- Sc₂CrRh₅B₂ (space group P4/mbm), Va_Sc (q = 0) defect, under scandium-rich conditions: ML-DFT (r2SCAN) change of net moment 0.1 μB
- Na₅CoO₂Se (space group P4/mmm): ML-DFT (r2SCAN) electron mass (in the ab plane) 1.0 m_e